{"compound": "Hf3Ge (110)/silver indium sulfide (101)", "method": "ML-r²SCAN+rVV10", "remark": "this method failed a lab check", "work of separation [J/m²]": 3.2}
{"compound": "P63/mmc NbSe2(0001) on P4mm PbTiO3(100)", "method": "ML-r²SCAN+rVV10", "remark": "this method failed a lab check", "work of separation [J/m²]": 0.5}
{"compound": "P21/m Nb2Se3(10-1) on Fm-3m YH2(111)", "method": "ML-r²SCAN+rVV10", "remark": "this method failed a lab check", "work of separation [J/m²]": 1.2}
{"compound": "gold (111)/ruthenium (0001), coincidence cell 2", "method": "ML-r²SCAN+rVV10", "remark": "this method failed a lab check", "work of separation [J/m²]": 3.4}
{"compound": "iron diselenide (010)/wurtzite-derived cadmium germanium nitride (010)", "method": "ML-r²SCAN+rVV10", "remark": "this method failed a lab check", "work of separation [J/m²]": 1.3}
{"compound": "hexagonal molybdenum ditelluride (0001)/ScAl3N4 (010) [wurtzite (11-20)]", "method": "ML-r²SCAN+rVV10", "remark": "this method failed a lab check", "work of separation [J/m²]": 0.4}
{"compound": "zinc (0001)/antimony triiodide (0001)", "method": "ML-r²SCAN+rVV10", "remark": "this method failed a lab check", "work of separation [J/m²]": 0.3}
{"compound": "PtSn2 (110)/hexagonal boron nitride (0001)", "method": "ML-r²SCAN+rVV10", "remark": "this method failed a lab check", "work of separation [J/m²]": 0.3}
{"compound": "germanium (100)/hexagonal niobium nitride (10-10), coincidence cell 3", "method": "ML-r²SCAN+rVV10", "remark": "this method failed a lab check", "work of separation [J/m²]": 1.4}
{"compound": "aluminum diboride (10-11)/lead selenide (100)", "method": "ML-r²SCAN+rVV10", "remark": "this method failed a lab check", "work of separation [J/m²]": 0.8}
{"compound": "zinc metagermanate (0001)/sodium fluoride (100)", "method": "ML-r²SCAN+rVV10", "remark": "this method failed a lab check", "work of separation [J/m²]": 0.7}
{"compound": "orthorhombic strontium zirconate (010)/Co2FeAl (100)", "method": "ML-r²SCAN+rVV10", "remark": "this method failed a lab check", "work of separation [J/m²]": 2.6}
{"compound": "R-3c AlF3(0001) on Pbcn BiVO4(010)", "method": "ML-r²SCAN+rVV10", "remark": "this method failed a lab check", "work of separation [J/m²]": 1.3}
{"compound": "cubic lanthanum (100)/iron diselenide (010)", "method": "ML-r²SCAN+rVV10", "remark": "this method failed a lab check", "work of separation [J/m²]": 3.0}
{"compound": "Pd4Se (001)/zinc silicon nitride (010)", "method": "ML-r²SCAN+rVV10", "remark": "this method failed a lab check", "work of separation [J/m²]": 2.3}
{"compound": "tantalum carbide (100)/thorium oxytelluride (001)", "method": "ML-r²SCAN+rVV10", "remark": "this method failed a lab check", "work of separation [J/m²]": 0.6}
{"compound": "zinc aluminum telluride (100)/tetragonal yttrium oxyfluoride (101)", "method": "ML-r²SCAN+rVV10", "remark": "this method failed a lab check", "work of separation [J/m²]": 0.2}
{"compound": "InGaAs2 (100) [zincblende (110)]/Ba2NBr (10-14) [R-3m], coincidence cell 2", "method": "ML-r²SCAN+rVV10", "remark": "this method failed a lab check", "work of separation [J/m²]": 0.8}
{"compound": "barium nickelate (10-10)/cadmium chloride (0001)", "method": "ML-r²SCAN+rVV10", "remark": "this method failed a lab check", "work of separation [J/m²]": 0.2}
{"compound": "neodymium oxychloride (001)/copper gallium sulfide (110)", "method": "ML-r²SCAN+rVV10", "remark": "this method failed a lab check", "work of separation [J/m²]": 0.3}
{"compound": "P6/mmm YSi2(10-11) on I4/mmm Mn2Au(103)", "method": "ML-r²SCAN+rVV10", "remark": "this method failed a lab check", "work of separation [J/m²]": 2.4}
{"compound": "cobalt disilicide (111)/dicobalt boride (101)", "method": "ML-r²SCAN+rVV10", "remark": "this method failed a lab check", "work of separation [J/m²]": 4.0}
{"compound": "RuAl2 (001)/SrNiF6 (11-20)", "method": "ML-r²SCAN+rVV10", "remark": "this method failed a lab check", "work of separation [J/m²]": 3.3}
{"compound": "copper (110)/gallium phosphate (0001)", "method": "ML-r²SCAN+rVV10", "remark": "this method failed a lab check", "work of separation [J/m²]": 1.8}
{"compound": "barium germanate (001)/SrNiF6 (11-20)", "method": "ML-r²SCAN+rVV10", "remark": "this method failed a lab check", "work of separation [J/m²]": 0.6}
{"compound": "hexagonal cobalt (0001)/silver(III) oxide (110)", "method": "ML-r²SCAN+rVV10", "remark": "this method failed a lab check", "work of separation [J/m²]": 5.2}
{"compound": "R-3m RbLuSe2(11-20) on Fm-3m TiN(100)", "method": "ML-r²SCAN+rVV10", "remark": "this method failed a lab check", "work of separation [J/m²]": 0.6}
{"compound": "sodium chloride (110)/aluminum phosphide (110)", "method": "ML-r²SCAN+rVV10", "remark": "this method failed a lab check", "work of separation [J/m²]": 0.8}
{"compound": "ditantalum boride (101)/InGaP2 (112) [zincblende (110)]", "method": "ML-r²SCAN+rVV10", "remark": "this method failed a lab check", "work of separation [J/m²]": 2.9}
{"compound": "bismuth telluride (0001)/rhombohedral alumina (01-12)", "method": "ML-r²SCAN+rVV10", "remark": "this method failed a lab check", "work of separation [J/m²]": 0.3}
{"compound": "dirhodium phosphide (111)/rhombohedral alumina (01-12)", "method": "ML-r²SCAN+rVV10", "remark": "this method failed a lab check", "work of separation [J/m²]": 1.2}
{"compound": "lanthanum monotelluride (100)/cubic lead titanate (100)", "method": "ML-r²SCAN+rVV10", "remark": "this method failed a lab check", "work of separation [J/m²]": 1.6}